Estimates for ideal, clean interfaces

NbN(10-11) (P-6m2)/SnSb2Te4(0001) (R-3m) was studied in estimated r2SCAN+rVV10 (remark: this method failed a lab check: work of separation), where its interfacial work of separation equals 1.79 J m⁻².
Within estimated r2SCAN+rVV10, Ni2Ge(001) (Pnma)/Ni2Si(001) (Pnma) is found to have an interfacial work of separation of 5.06 J m⁻².
Immm V3B4(001) on Fm-3m NdSe(100) was studied in estimated r2SCAN+rVV10, where its interfacial work of separation equals 2.6 J m⁻².
SrSn(111) (Cmcm)/IrO2(100) (P4_2/mnm) was studied in estimated r2SCAN+rVV10, where its interfacial work of separation equals 2.64 J m⁻².
TaB(111) (Cmcm)/ZrSi2(010) (Cmcm) was studied in estimated r2SCAN+rVV10, where its interfacial work of separation equals 4.3 J m⁻².
Within estimated r2SCAN+rVV10, YSi(111) (Cmcm)/ScPd3(100) (Pm-3m) is found to have an interfacial work of separation of 3.27 J m⁻².
ScPd3(100) (Pm-3m)/NaYS2(10-14) (R-3m) was studied in estimated r2SCAN+rVV10 (remark: this method failed a lab check: work of separation), where its interfacial work of separation equals 1.59 J m⁻².
Mo(100) (Im-3m)/Mo5Si3(100) (I4/mcm) was studied in estimated r2SCAN+rVV10, where its interfacial work of separation equals 4.9 J m⁻².
Within estimated r2SCAN+rVV10, LaRh2(100) (Fd-3m)/ScB2(11-20) (P6/mmm) is found to have an interfacial work of separation of 3.94 J m⁻².
TaNi3(100) (Pmmn)/BN(111)B (F-43m) was studied in estimated r2SCAN+rVV10 (remark: this method failed a lab check: work of separation), where its interfacial work of separation equals 3.48 J m⁻².
Cmcm Nb2B3(111) on Fm-3m NbC(100) was studied in estimated r2SCAN+rVV10, where its interfacial work of separation equals 2.85 J m⁻².
Within estimated r2SCAN+rVV10, SrZnF4(001) (I4_1/a)/CdO(100) (Fm-3m) is found to have an interfacial work of separation of 0.74 J m⁻².
NbSi2(10-10) (P6_222)/CoPt(001) (P4/mmm) was studied in estimated r2SCAN+rVV10, where its interfacial work of separation equals 5.12 J m⁻².
Within estimated r2SCAN+rVV10, Sr(0001) (P6_3/mmc)/Nb3Si2(111) (P4/mbm) is found to have an interfacial work of separation of 1.88 J m⁻².
W(110) (Im-3m)/AlInP2(001) (P-4m2) [zincblende (100)] was studied in estimated r2SCAN+rVV10 (remark: this method failed a lab check: work of separation), where its interfacial work of separation equals 2.75 J m⁻².
Within estimated r2SCAN+rVV10, AcH2(111) (Fm-3m)/SiO2(001) (P4_12_12) (remark: this method failed a lab check: work of separation) is found to have an interfacial work of separation of 2.3 J m⁻².
Within estimated r2SCAN+rVV10, MgCu2(111) (Fd-3m)/Pd4S(100) (P-42_1c) is found to have an interfacial work of separation of 3.63 J m⁻².
TiH2(112) (I4/mmm)/PrOI(001) (P4/nmm) was studied in estimated r2SCAN+rVV10 (remark: this method failed a lab check: work of separation), where its interfacial work of separation equals 0.25 J m⁻².
NdScO3(101) (Pnma)/LaSeF(10-10) (P6_3/mmc) was studied in estimated r2SCAN+rVV10, where its interfacial work of separation equals 1.43 J m⁻².
CuAu(101) on Sc2O3(110) (bixbyite structure) was studied in estimated r2SCAN+rVV10 (remark: this method failed a lab check: a work of adhesion's change between two substrates), where its interfacial work of separation equals 0.97 J m⁻².
Ti6Ge5(110) (Ibam)/Mo(110) (Im-3m) was studied in estimated r2SCAN+rVV10, where its interfacial work of separation equals 4.34 J m⁻².
Within estimated r2SCAN+rVV10, TiRe(100) (Pm-3m)/Ta(110) (Im-3m) is found to have an interfacial work of separation of 5.76 J m⁻².
P63/mmc NiSb(0001) on Pnma YCrO3(110) was studied in estimated r2SCAN+rVV10 (remark: this method failed a lab check: work of separation), where its interfacial work of separation equals 1.87 J m⁻².
NbB(001) (Cmcm)/BeO2H2(011) (P2_12_12_1) was studied in estimated r2SCAN+rVV10 (remark: this method failed a lab check: work of separation), where its interfacial work of separation equals 1.07 J m⁻².
P63/mcm Sc5Ge3(10-10) on Cmcm TaB(010) was studied in estimated r2SCAN+rVV10, where its interfacial work of separation equals 3.95 J m⁻².
Ti3AlN(110) (Pm-3m)/CuAlTe2(110) (I-42d) was studied in estimated r2SCAN+rVV10 (remark: this method failed a lab check: work of separation), where its interfacial work of separation equals 2.74 J m⁻².
Within estimated r2SCAN+rVV10, Mo2B(001) (I4/mcm)/CoGa3(001) (P4_2/mnm) is found to have an interfacial work of separation of 4 J m⁻².
NbTe4(100) (P4/mcc)/In(110) (I4/mmm) was studied in estimated r2SCAN+rVV10, where its interfacial work of separation equals 0.65 J m⁻².
Within estimated r2SCAN+rVV10, ZrH2(112) (I4/mmm)/SiGe(110) (F-43m) (remark: this method failed a lab check: work of separation) is found to have an interfacial work of separation of 2.31 J m⁻².
La10Si8O3(10-10) (P6/mmm)/LaCd(111) (Pm-3m) was studied in estimated r2SCAN+rVV10, where its interfacial work of separation equals 1.74 J m⁻².
YMg(110) (Pm-3m)/Fe3Al(100) (Fm-3m) was studied in estimated r2SCAN+rVV10, where its interfacial work of separation equals 2.64 J m⁻².
TaAs2(10-1) (C2/m)/Co(111) (Fm-3m) was studied in estimated r2SCAN+rVV10, where its interfacial work of separation equals 2.52 J m⁻².